| crystal | space group | functional | Poisson ratio |
|---|---|---|---|
| Mg2ZnGe3 | P63/mmc | ML-r2SCAN | 0.336 |
| NbB3Ga2 | C2/m | ML-r2SCAN | 0.241 |
| Sr2RhAu3Zn4 | P-4m2 | ML-r2SCAN | 0.385 |
| BaSrPdO3 | Imm2 | ML-r2SCAN | 0.284 |
| FeNiPd2 | P4/mmm | ML-r2SCAN | 0.320 |
| Ni5Ga | Cmmm | ML-r2SCAN+rVV10 | 0.308 |
| Fe2Ru3Pd3 | Pmmm | ML-r2SCAN | 0.297 |
| LiAlSe2 | I-42d | ML-r2SCAN | 0.290 |
| Al2SbAs3 | Pm | ML-r2SCAN | 0.248 |
| CaLa3Y2Se6 | C2/m | ML-r2SCAN+rVV10 | 0.281 |
| Ti8Nb2ZnIn | P-6m2 | ML-r2SCAN | 0.337 |
| BiRhN2O2 | I-43d | ML-r2SCAN+U | 0.352 |
| CuSnSe3S | P21/m | ML-r2SCAN | 0.295 |
| Y3Sc8C7N18 | C2 | ML-r2SCAN | 0.286 |
| CaW3O9 | P21/m | ML-r2SCAN | 0.268 |
| Y4Cu5Zn | I-42d | ML-r2SCAN | 0.370 |